Compound; Space group; Functional; sum of infrared (IR) band intensities [km/mol]
aluminum orthoniobate; P1, No. 1; ML-r²SCAN+U and HSE06; 7773
Ba1 F6 Mn1; R-3, No. 148; ML-r²SCAN+U and HSE06; 2172
K1 Na1 Se1; P4/nmm, No. 129; ML-r²SCAN+rVV10 and r²SCAN; 331
Cl10 Cs6 Fe1 Hg1; C2, No. 5; ML-r²SCAN+U+rVV10 and HSE06; 1736
Bi1 In1 Te3; R3m, No. 160; ML-r²SCAN+rVV10 and r²SCAN; 1716
Ga1 In7 S24 Sc8; P-1, No. 2; ML-r²SCAN; 15097
BaNd2S4; Pnma; ML-r²SCAN; 3441
Mn2 Ni1 O6 Sn1; P1, No. 1; ML-r²SCAN+U and HSE06; 7375
H3 In3 O8 V1; P21/m, No. 11; ML-r²SCAN+U and HSE06; 12843
Ge1 O5 Sr3; P4/ncc, No. 130; ML-r²SCAN; 4939
As1 Np2 O16 Sb1 Tl5; C2, No. 5; ML-PBEsol+U; 20215
Sr6Te5S; C2/m; ML-r²SCAN+rVV10 and r²SCAN; 2356
Ba3 La1 S6 Y1; Pc, No. 7; ML-r²SCAN+rVV10 and r²SCAN; 5080
K3Cd2F7; I4/mmm; ML-r²SCAN+rVV10 and r²SCAN; 2128
BaLaVSeO3; Pm; ML-r²SCAN+U and HSE06; 5703
Ga1 Mo2 Na1 O8; Pmm2, No. 25; ML-r²SCAN; 8710
Ba2Zn2Sb2Te; C2/m; ML-r²SCAN; 1413
Mg14 Se16 Sn1; I4/mmm, No. 139; ML-r²SCAN; 11770
Mg1 N2 Sr2; I4/mmm, No. 139; ML-r²SCAN; 4118
La4 O9 Ra3; R3, No. 146; ML-r²SCAN; 14057
Al2 Mg1 O6 Si1; C2, No. 5; ML-r²SCAN; 7107
BaC2O2N2; R-3c; ML-r²SCAN; 5576
As2 F1 O1; Pmc21, No. 26; ML-r²SCAN+rVV10 and PBEsol+U; 1764
Cd2 Na1 S4 Y1; P-3m1, No. 164; ML-r²SCAN; 2927